Properties predicted by machine learning for possibly hypothetical materials.

[ML-r²SCAN+rVV10] Sn2TaO6 (C2): effective hole mass = 2.31 m0
[an ML model of a calculation of effective masses (r²SCAN on HSE06's structure, without spin-orbit coupling)] LaNd3Ti4O14 (C2/m): avg. m_h* = 2.62 m0
[ML-r²SCAN+U] KBeFeO3 (Cmce): effective hole mass = 6.7 m0
[ML-r²SCAN+rVV10] Cs3BAs2 (C2/c): effective hole mass = 1.99 m0
[ML-HSE06 with spin-orbit coupling where it matters, averaged at 300 K, over all directions] ZnAl2Te4 (Pc): average hole effective mass (HSE06) = 0.60 m0
[ML-r²SCAN+rVV10] C12H16N2O6S2 (P2_1/c): effective hole mass = 7.5 m0
[ML-r2SCAN] MgCdO2 (I4_1/amd): effective hole mass = 0.94 m0
[ML-r²SCAN+U] Mn4Fe6O15 (C2/c): effective hole mass = 6.4 m0
[ML-r²SCAN+rVV10] CsCuRhBr6 (C2): effective hole mass = 9.0 m0
[ML-r²SCAN+rVV10] Cs9YP4Se16 (P2_12_12): effective hole mass = 5.0 m0
[ML-r2SCAN] Sr3U9V2Cu4O33 (C222_1): effective hole mass = 13.3 m0
[ML-r²SCAN+U] Cu2NiMn3O8 (Cm): effective hole mass = 2.56 m0
[ML-r²SCAN+rVV10] Sr3SnH8 (R-3m): effective hole mass = 0.71 m0
[ML-r²SCAN+rVV10] C13H14N2 (P-1): effective hole mass = 7.3 m0
[ML-r²SCAN+rVV10] KLiSnS2 (C2/m): effective hole mass = 1.67 m0
[ML-r²SCAN+U] YSnIrO6 (P6_3mc): effective hole mass = 4.2 m0
[ML-r²SCAN+rVV10] DyAl2PBr6 (P2/c): effective hole mass = 3.21 m0
[ML-r²SCAN+U] Sr3Ca5Mn4F24 (I4/mcm): effective hole mass = 32.4 m0
[ML-r²SCAN+rVV10] C8H8Cl2CoN4 (I4_122): effective hole mass = 17.4 m0
[ML-r2SCAN] Li4La3NdSe2S6 (R-3m): effective hole mass = 1.46 m0
[ML-r²SCAN+U] ABW-type CsZnPO4 (P2_1/c): effective hole mass = 10.6 m0
[ML-r2SCAN] Sr3SnO4 (P63mc): effective hole mass = 1.06 m0
[ML-r²SCAN+rVV10] HgUO2(TeO3)2 (C2/m): effective hole mass = 2.72 m0
[ML-r²SCAN+rVV10] Cd4Zn4SeS7 (P1): effective hole mass = 0.94 m0